Surrogate-model predictions

compound & theory & remark & interfacial work of separation [J m-2] \\
\hline
trigonal titanium diselenide (0001)/cubic erbium antimonide (100) & ML-estimated r2SCAN+rVV10 & - & 0.67 \\
I4/mcm Hf2Si(101) on Ibam Ti6Ge5(010) & ML-estimated r2SCAN+rVV10 & - & 2.86 \\
Pm-3m VTc(100) on Pmc21 AlGaN2(010) [wurtzite (10-10)] & ML-estimated r2SCAN+rVV10 & this method failed a lab check: work of separation & 3.11 \\
tetragonal NbPd3(101)/trigonal tantalum hemicarbide (10-10) & ML-estimated r2SCAN+rVV10 & - & 5.43 \\
Im-3m K(110) on Fm-3m ScB12(110) & ML-estimated r2SCAN+rVV10 & - & 1.54 \\
β-Mo2N(101)/fluorite-type PtIn2(111) & ML-estimated r2SCAN+rVV10 & - & 3.26 \\
tetragonal Ta2Ni(101)/tetragonal molybdenum dioxide (100) & ML-estimated r2SCAN+rVV10 & - & 3.25 \\
trigonal titanium ditelluride (0001)/cubic boron nitride (111)B & ML-estimated r2SCAN+rVV10 & this method failed a lab check: work of separation & 0.67 \\